Estimates, from a fitted model

Columns: ML-estimated linear thermal expansivity [10⁻⁶/K]; ML-estimated formation enthalpy [eV/atom]; ML-estimated Young modulus [GPa]
Fe₀.₃₆Rh₁.₆₄ | 9 -0.04 320
BaCl₇ScZn | 23 -2.30 33
RhBr₃ (rhodium tribromide) | 23 -0.59 35
BaO₅PYb | 9 -3.38 130
Fe₂N₀.₆₅₈O₀.₀₁₀₅C₀.₂₅₁₅ | 18 -0.04 200
Cd₃Li₂O₁₂S₄ | 16 -1.60 47
B₂Fe₂O | 11 -0.77 250
Co0.46Zn0.54O | 12 -1.56 160